ML-r2SCAN+rVV10 predicts that CuZn(110) deposited on N-terminated Ta2N(−12−11) (ε-Fe2N structure) (remark: this method failed a lab check) has a work of separation of 2.65 J/m².
ML-r2SCAN with HSE06 band edges predicts that the point defect V_Dy in Dy16O23(O2) (space group P1) (optimal growth conditions for forming the defect) (remark: further charges may be stable) has a formation energy with Fermi level in mid gap of 1.51 eV.
ML-r2SCAN+rVV10 predicts that non-crystalline SnO2–In2O3–Nb2O5 (66.7 mol% SnO2, 29.3 mol% In2O3, 4 mol% Nb2O5) (remark: a learned potential made the glass) has a Young's modulus of 117 GPa.
ML-r2SCAN with HSE06 band edges gives the VCoSi/Si(100) contact (remark: this method failed a lab check) an electron barrier of 0.57 eV.
an ML model of a dielectric-dependent hybrid + SOC predicts that β-Al0.5In0.5GaO3/β-AlGaO3 on β-Al0.75Ga1.25O3(001) (remark: this method failed a lab check) has a hole barrier from the first layer into the second of 0.44 eV.
ML-r2SCAN+rVV10 with HSE06 band edges predicts that Cu2ZnSiTe4(110)/Cu2O(111) has a valence offset (film less substrate) of 0.51 eV.
ML-r2SCAN+U and HSE06 predicts that HgNb2O6 (space group Pbcn) has a static dielectric constant of 28.2.
ML-PBE0 predicts that the point defect Sr_Ti in titania (space group Pca21) (remark: further charges may be stable) has a transition level above valence band (0/-1) of 0.88 eV.
ML-r²SCAN gives the (10-1) Ta2RhW3 surface (space group Pm) a work function of 4.27 eV.
ML-r2SCAN+U and HSE06 predicts that CsV3[GaP2O8(OH)2]2·2H2O (space group C2/m) has an electronic permittivity of 2.82.
ML-r2SCAN+rVV10 predicts that Al(NO3)2F (space group P-1) (remark: without LO-TO splitting) has a highest zone-center phonon frequency of 1648 cm-1.
ML-r²SCAN gives La5Ru3Zn2 (space group I213) a phonon-limited resistivity at 300 K of 215 μΩ cm.
ML-r²SCAN predicts that Ba2La2O5 (space group C2/m) has a static dielectric constant of 23.2.
ML-r²SCAN gives the neutral point defect V_Cl in RbBC3ClF9 (space group P213) (chlorine chemical potential at its upper limit) a formation energy of 3.53 eV.
ML-GGA-PBEsol gives the (0001) Ni3CoSe6 surface (space group R3) a work function of 5.16 eV.
ML-r2SCAN with HSE06's shift gives non-crystalline Hf0.67Si0.28Y0.05O1.34N0.42 (remark: a learned potential made the glass; this method failed a lab check) a predicted Tauc gap of 4.15 eV.
ML-r2SCAN+rVV10 predicts that the YPSe4 bilayer (remark: this method failed a lab check) has a work of separation of 0.238 J/m².
ML-r²SCAN predicts that the (100) Cd3Se2S surface (space group Cmc21) has an ionization energy of 6.18 eV.
ML-HSE predicts that the point defect V_Ca in Ca2CdSb2 (space group Ibam) (remark: further charges may be stable) has a transition level above valence band (0/-1) of 0.00 eV.
ML-r2SCAN+rVV10 predicts that TiN(001) deposited on Pt2Si(101) (ThH2 structure) (remark: this method failed a lab check) has a work of separation of 1.84 J/m².
ML-r2SCAN+rVV10 with HSE06 band edges gives Pd(111) deposited on HfO2(001) (tetragonal zirconia structure) an electron barrier of 2.37 eV.
ML-r²SCAN gives zinc in silver at 400 K a free energy of segregation to grain boundaries of -0.13 eV.
ML-r²SCAN predicts that Al3Cr2Si10As3P8 (space group P-1) has a formation energy of -0.23 eV/atom.
ML-RPBE predicts that the (110) fcc chromium metal surface has an adsorption energy of N by RPBE of -1.59 eV.